Compound; Space group; Case; Method; Remark; Result
YSn₃/GaAs (001) Schottky contact; -; -; ML-r2SCAN with HSE06 band edges; this method failed a lab check; n-type Schottky barrier height 0.32 eV
AgBi₂SbSe₃O₃; P3m1; -; ML-DFT-r2SCAN; -; E_form -0.69 eV per atom
Pb (111)–monolayer WSi₂N₄ interface; -; -; ML-r2SCAN+rVV10 with HSE06 band edges; this method failed a lab check; n-type Schottky barrier height 0.64 eV
barium cyanate; R3c; N on the O site; ML-r2SCAN with HSE06 band edges; further charges may be stable; (0/-) acceptor level above the valence band 2.58 eV
Zr-In-Sn compound ZrIn₆Sn₂; P4/mmm; -; ML-DFT-r2SCAN; -; bulk modulus K 54 GPa
BaScGePbO6; P4mm; -; ML-r2SCAN+U; -; mh 1.92 mₑ
PbGaTaO₆ (lead gallium tantalum oxide); P4₂nm; -; ML-r2SCAN+U and HSE06; -; εs 22.6
K₃ThF₇ (potassium thorium fluoride); Cm; -; ML-DFT-r2SCAN; -; predicted electronic band gap 7.06 eV
Sr2Ca2Tl4GeS8; P-1; -; ML-r2SCAN+rVV10; -; electron effective mass m* 0.55 mₑ
Na₄Al₃Si₃O₁₂Cl; P4̄3n; -; ML-DFT-r2SCAN; -; G-modulus 29.5 GPa
Ta-Zn-Rh compound Ta₂ZnRh₃; Pmma; -; ML-DFT-r2SCAN; -; predicted electronic band gap 0.00 eV
Ba₃TeS₂(105) surface; Immm; -; ML-DFT-r2SCAN; -; Ead of N using r²SCAN 1.97 eV
Ti₂ZrSb (titanium zirconium antimonide); Cmcm; (112) surface; ML-DFT-r2SCAN; -; work function φ 3.89 eV
NiRuTe₄ (nickel ruthenium telluride); P2₁/c; neutral Ru monovacancy, Ru-rich chemical potentials; ML-DFT-r2SCAN; -; E_form 1.19 eV
Sc-Ni-Pt compound Sc₄NiPt₂; R3̄m; neutral Pt monovacancy, Pt-rich chemical potentials; ML-DFT-r2SCAN; -; E_form 3.72 eV
C2/m TaSb2(10-1) on I4/m CsAgO(110); -; -; ML-r2SCAN+rVV10; this method failed a lab check; work of separation (WoS) 0.38 J/m²
lanthanum diantimonide(001) surface; P4/nmm; -; ML-RPBE; -; DFT (RPBE) adsorption energy for C* 3.70 eV
film of P6₃cm YInO₃ (101̄0) on I4₁md NbAs (101); -; -; ML-r2SCAN+rVV10; this method failed a lab check; work of separation (WoS) 1.95 J/m²
TeTaBiO₆(001) surface; P1̄; from the bulk band edges; ML-DFT-r2SCAN; -; E_vac − E_VBM 5.83 eV
Al₀.₈₁₂₅In₀.₁₈₇₅N/AlN heterostructure, (0001) orientation, at the in-plane lattice constant of Al₀.₃₇₅Ga₀.₆₂₅N; -; -; ML-HSE06 with spin–orbit coupling; this method failed a lab check; barrier height for holes going from In₀.₁₈₇₅Al₀.₈₁₂₅N to AlN 0.30 eV
Ba-Ir-Ga compound Ba₃Ir₂Ga₄; C2/m; -; ML-DFT-r2SCAN; -; G-modulus 20.3 GPa
non-crystalline Zn₀.₆Sn₀.₂₂Mg₀.₁₈Ox; -; -; ML-r2SCAN+rVV10; a learned potential made the glass; elastic modulus (E) 110 GPa
BiLiMo₂O₈ (bismuth lithium molybdenum oxide); P1̄; Zn substitutional on Li; ML-r2SCAN with HSE06 band edges; further charges may be stable; (+/0) donor level above the valence band 3.01 eV
Pa₃Ni₃Ge₄ (protactinium nickel germanide); I4̄3d; -; ML-DFT-r2SCAN; -; predicted electronic band gap 0.00 eV
AgTaTe₄ (silver tantalum telluride); P1̄; -; ML-DFT-HSE06; -; predicted electronic band gap 0.00 eV
Ca3InAl; Cmcm; (131) surface; an ML model of the study of adsorption in HSE06 (starting from r2SCAN's structures); -; OH adsorption energy (HSE06) -2.21 eV
Ga-Fe-Cu compound GaFeCu; P4₂/mnm; (001) surface; ML-DFT-r2SCAN; -; work function φ 4.46 eV
Ti₃CSe₃(001) surface; P2₁/m; -; ML-DFT-r2SCAN; -; work function φ 5.16 eV
non-crystalline B₀.₅₄Sc₀.₂₈Si₀.₁₈Ox; -; -; ML-r2SCAN with HSE06's shift; "a learned potential made the glass; this method failed a lab check"; predicted band gap energy by the Tauc method 6.23 eV
HfAg4Hg2Ge2Se6S4; Fmm2; -; ML-DFT-r2SCAN; -; ε∞ 8.4
SrNd₃O₆ (strontium neodymium oxide); R3; neutral O monovacancy, O-rich chemical potentials; ML-DFT-r2SCAN; -; E_form 0.01 eV
Zr₂MoC₃ (zirconium molybdenum carbide); Immm; -; ML-DFT-r2SCAN; -; G-modulus 185 GPa